Task: estimate the ML-r2SCAN meta-GGA result for Sb solute in hcp Co at 800 K.
Answer: ΔG_seg at grain boundaries -0.6 eV